## interface between CoAl (110) and Ta2O5 (111) (B-type pentoxide type)
ML-r²SCAN+rVV10 with HSE06 band edges results
Schottky barrier height for electrons: 0.94 eV

## interface between Co (0001) and MgO (001) (rock salt type)
ML-r²SCAN+rVV10 with HSE06 band edges results
Schottky barrier height for electrons: 3.61 eV

## interface between W (110) and TeO2 (100) (paratellurite type)
ML-r²SCAN+rVV10 with HSE06 band edges results
Schottky barrier height for electrons: 2.03 eV

## interface between Al3Sc (111) and Nb2O5 (100) (B-type pentoxide type)
ML-r²SCAN+rVV10 with HSE06 band edges results
Schottky barrier height for electrons: 0.32 eV

## interface between TiAl (101) and ZrSiO4 (100) (zircon type)
ML-r²SCAN+rVV10 with HSE06 band edges results
Schottky barrier height for electrons: 1.66 eV

## Au(111) on ScPO4(100) (zircon structure)
ML-r²SCAN+rVV10 with HSE06 band edges results
Schottky barrier height for electrons: 2.59 eV

## Au(001) on LaScO3(001) (orthorhombic perovskite structure)
ML-r²SCAN+rVV10 with HSE06 band edges results
Schottky barrier height for electrons: 3.17 eV

## Ru(0001) on LaGaO3(100) (orthorhombic perovskite structure)
ML-r²SCAN+rVV10 with HSE06 band edges results
Schottky barrier height for electrons: 2.13 eV

## interface between Re (0001) and ThO2 (110) (fluorite type)
ML-r²SCAN+rVV10 with HSE06 band edges results
Schottky barrier height for electrons: 2.77 eV

## interface between Zr (0001) and NaCl (001) (rock salt type)
ML-r²SCAN+rVV10 with HSE06 band edges results
Schottky barrier height for electrons: 1.72 eV

## interface between Pt (001) and Ca-terminated CaTiO3 (010) (orthorhombic perovskite type)
ML-r²SCAN+rVV10 with HSE06 band edges results
Schottky barrier height for electrons: 1.53 eV

## interface between Ni (111) and SiC (10−10) (4H structure)
ML-r²SCAN+rVV10 with HSE06 band edges results
Schottky barrier height for electrons: 1.76 eV

## interface between Ir (111) and YAlO3 (001) (orthorhombic perovskite type)
ML-r²SCAN+rVV10 with HSE06 band edges results
Schottky barrier height for electrons: 3.99 eV

## interface between Ni (111) and LaAlO3 (11−20) (rhombohedral perovskite type)
ML-r²SCAN+rVV10 with HSE06 band edges results
Schottky barrier height for electrons: 1.67 eV

## interface between Fe (110) and Y2Si2O7 (111) (thortveitite type)
ML-r²SCAN+rVV10 with HSE06 band edges results
Schottky barrier height for electrons: 2.19 eV

## interface between Na (110) and LiCl (110) (rock salt type)
ML-r²SCAN+rVV10 with HSE06 band edges results
Schottky barrier height for electrons: 2.32 eV